Estimates for ideal, clean interfaces

At the ML-predicted r²SCAN+rVV10 level, TaAs(103) [I4₁md]/Al₂O₃(112̄3) [R3̄c] (remark: this method failed a lab check: work of separation) shows a work of separation of 1.09 J/m².
According to ML-predicted r²SCAN+rVV10, Mg(0001) [P6₃/mmc]/HfRu(111) [Pm3̄m] has a work of separation of 3.24 J/m².
According to ML-predicted r²SCAN+rVV10, Cu(111) [Fm3̄m]/La₂O₂Se(011̄1) [P3̄m1] (remark: this method failed a lab check: work of separation) has a work of separation of 1 J/m².
At the ML-predicted r²SCAN+rVV10 level, ZrW₂(111) [Fd3̄m]/Sr₂TiO₄(001) [I4/mmm] (remark: this method failed a lab check: work of separation) shows a work of separation of 1.44 J/m².
According to ML-predicted r²SCAN+rVV10, Nb₄N₅(100) [I4/m]/Ni(110) [Fm3̄m] has a work of separation of 2.9 J/m².
According to ML-predicted r²SCAN+rVV10, Pm-3m MgAu(100) on Pmmn TaNi3(100) has a work of separation of 2.99 J/m².
At the ML-predicted r²SCAN+rVV10 level, NbAs(103) [I4₁md]/SrZnF₄(112) [I4₁/a] (remark: this method failed a lab check: work of separation) shows a work of separation of 0.79 J/m².
At the ML-predicted r²SCAN+rVV10 level, Pt₂Ge₃(100) [Pnma]/Sn(100) [I4₁/amd] shows a work of separation of 1.98 J/m².
At the ML-predicted r²SCAN+rVV10 level, C2/m Ni3Sn4(001) on Cmcm HfSi2(021) shows a work of separation of 2.03 J/m².
At the ML-predicted r²SCAN+rVV10 level, K(110) on W2C(101) (ζ-Fe2N structure) (remark: this method has passed no lab check, and failed one on pairs that react) shows a work of separation of 1.04 J/m².
At the ML-predicted r²SCAN+rVV10 level, Cmcm ScSi(001) on Pm-3m NiAl(110) shows a work of separation of 2.52 J/m².
According to ML-predicted r²SCAN+rVV10, P42/mnm GeO2(101) on P4bm Ba2TiSi2O8(100) has a work of separation of 1.12 J/m².
According to ML-predicted r²SCAN+rVV10, Ti(0001) on top of ZrSi(111) (remark: this method has passed no lab check, and failed one on pairs that react) has a work of separation of 3.98 J/m².
At the ML-predicted r²SCAN+rVV10 level, Fm-3m Co2MnGa(100) on P63/mmc Co(0001) shows a work of separation of 4.91 J/m².
At the ML-predicted r²SCAN+rVV10 level, I4/mcm CoSn2(110) on Fm-3m Pb(111) shows a work of separation of 1.42 J/m².
According to ML-predicted r²SCAN+rVV10, P63/mmc MnTe(0001) on Immm Sr2PdO3(001) has a work of separation of 0.41 J/m².
According to ML-predicted r²SCAN+rVV10, RbNdO₂(101̄4) [R3̄m]/Y₃TaO₇(100) [C222₁] has a work of separation of 1.31 J/m².
According to ML-predicted r²SCAN+rVV10, Fm-3m RbF(100) on R-3m NaN3(01-12) has a work of separation of 0.26 J/m².
At the ML-predicted r²SCAN+rVV10 level, Pt₂Si₃(0001) [P6₃/mmc]/Pd₂Si(0001) [P6̄2m] shows a work of separation of 3.1 J/m².
According to ML-predicted r²SCAN+rVV10, CdS(101̄0) [P6₃mc]/Ge(100) [Fd3̄m] has a work of separation of 0.99 J/m².
At the ML-predicted r²SCAN+rVV10 level, P63/mcm Nb5N6(0001) on P4/mmm FePd(101) shows a work of separation of 2.41 J/m².
According to ML-predicted r²SCAN+rVV10, Ir(001) on top of Mo-terminated Mo₃Si(001) (remark: this method has passed no lab check, and failed one on pairs that react) has a work of separation of 5.46 J/m².
According to ML-predicted r²SCAN+rVV10, W(110) [Im3̄m]/HfSi(001) [Pnma] has a work of separation of 3.99 J/m².
According to ML-predicted r²SCAN+rVV10, Ta₂Se(001) [P4/nmm]/HfGeO₄(001) [I4₁/a] (remark: this method failed a lab check: work of separation) has a work of separation of 0.54 J/m².
At the ML-predicted r²SCAN+rVV10 level, CrSi₂(101̄0) [P6₂22]/Ba₂ZrO₄(001) [I4/mmm] shows a work of separation of 1.86 J/m².
At the ML-predicted r²SCAN+rVV10 level, P63/mmc MoTe2(0001) on Imma MgB7(001) shows a work of separation of 0.46 J/m².
According to ML-predicted r²SCAN+rVV10, Co₂FeAl(100) [Fm3̄m]/MoP(101̄0) [P6̄m2] has a work of separation of 4.18 J/m².
At the ML-predicted r²SCAN+rVV10 level, Nb₃B₄(001) [Immm]/MoS₂(0001) [R3m] (remark: this method failed a lab check: work of separation) shows a work of separation of 1.63 J/m².
At the ML-predicted r²SCAN+rVV10 level, Au(001) on Ti-ended Ti3AlC2(0001) (312 MAX structure) (remark: this method has passed no lab check, and failed one on pairs that react) shows a work of separation of 4.34 J/m².
According to ML-predicted r²SCAN+rVV10, Rb₂SnCl₆(111) [Fm3̄m]/BaGeF₆(112̄0) [R3̄m] has a work of separation of 0.33 J/m².
At the ML-predicted r²SCAN+rVV10 level, P63/mmc Be(0001) on P63/mmc Co(0001) shows a work of separation of 4.54 J/m².
According to ML-predicted r²SCAN+rVV10, YGe₃(010) [Cmcm]/Ca(100) [Fm3̄m] has a work of separation of 2.83 J/m².